Estimates from a network trained on simulations for possibly hypothetical materials (not first-principles results).

Crystal  Method  Remark  Formation energy [eV per atom]
amorphous silicon-nitrogen (58 at.% Si and 42 at.% N, mass density 2.384 g cm⁻³)  ML-r²SCAN+rVV10  a learned potential made the glass  -0.63